Machine-learning estimates, not calculations

ML-r2SCAN+rVV10 gives Hf(10-10) deposited on Cs(100) a work of separation of 0.8 J/m².

ML-r2SCAN+rVV10 predicts that Fm-3m LaS(100) on I4/mcm CoSn2(101) has a work of separation of 1.4 J/m².

ML-r2SCAN+rVV10 gives Sb<sub>2</sub>Te<sub>3</sub>(0001) deposited on SnO<sub>2</sub>(110) a work of separation of 0.4 J/m².

ML-r2SCAN+rVV10 gives P42/mnm Ti2N(210) on R-3c AlF3(10-14) (remark: this method failed a lab check: work of separation) a work of separation of 1.4 J/m².

ML-r2SCAN+rVV10 predicts that Pnma TiSi(110) on I-42d AgAlTe2(110) (remark: this method failed a lab check: work of separation) has a work of separation of 1 J/m².

ML-r2SCAN+rVV10 predicts that Cr(110) deposited on CuSe<sub>2</sub>(101) has a work of separation of 3.6 J/m².

ML-r2SCAN+rVV10 predicts that R-3m RbTbSe2(11-20) on Fm-3m CaS(100) has a work of separation of 0.5 J/m².

ML-r2SCAN+rVV10 gives LaRh(010) deposited on CaZrO<sub>3</sub>(010) (remark: this method failed a lab check: work of separation) a work of separation of 2.2 J/m².

ML-r2SCAN+rVV10 predicts that CoSi<sub>2</sub>(111) deposited on Cr<sub>3</sub>C<sub>2</sub>(001) has a work of separation of 3.9 J/m².

ML-r2SCAN+rVV10 predicts that ScB<sub>2</sub>(10-11) deposited on CaCl<sub>2</sub>(110) (remark: this method failed a lab check: work of separation) has a work of separation of 0.7 J/m².

ML-r2SCAN+rVV10 predicts that AlInAs<sub>2</sub>(112) [zincblende (110)] deposited on AlInP<sub>2</sub>(100) [zincblende (110)] has a work of separation of 1.9 J/m².

ML-r2SCAN+rVV10 predicts that the Pb(001)/TeO<sub>2</sub>(101) (paratellurite type) interface (remark: this method failed a lab check: a work of adhesion's change between two substrates) has a work of separation of 0.4 J/m².